Machine-learning estimates for materials that may not exist (not first-principles results)

formula  symmetry  case  method  energy to exchange two nearby atoms [eV]
PbZnPrY  #216  interchange of one Zn atom and one Pb atom, charge: 0  ML-DFT (r2SCAN)  0.09
Ge2WO5  P21  Ge and W on each other's sites, charge: 0  ML-DFT (r2SCAN)  2.00
Ir₃O₂  #164  interchange of one Ir atom and one O atom, charge: 0  ML-DFT (r2SCAN)  2.33
Cr3Si-type PtTi₃  -  interchange of one Pt atom and one Ti atom, charge: 0  ML-DFT (r2SCAN)  1.42
Mg2ZrIr2  P41212  Mg and Ir on each other's sites, charge: 0  ML-DFT (r2SCAN)  2.10
RuCaBN  #129  interchange of one N atom and one Ru atom, charge: 0  ML-DFT (r2SCAN)  4.42
VNiP  P-62m  Ni and V on each other's sites, charge: 0  ML-DFT (r2SCAN)  1.58
Sr₂BaGe₃Sb₆  #194  interchange of one Sr atom and one Ge atom, charge: 0  ML-DFT (r2SCAN)  1.80
Pt₂CaSb₂  #11  interchange of one Sb atom and one Pt atom, charge: 0  ML-DFT (r2SCAN)  1.70
ScY₃O₆  #206  interchange of one Sc atom and one Y atom, charge: 0  ML-DFT (r2SCAN)  -0.10
F₉Mo₄Pt  #194  interchange of one Mo atom and one F atom, charge: 0  ML-DFT (r2SCAN)  6.39
GeZr₃O₈  #121  interchange of one Ge atom and one Zr atom, charge: 0  ML-DFT (r2SCAN)  1.19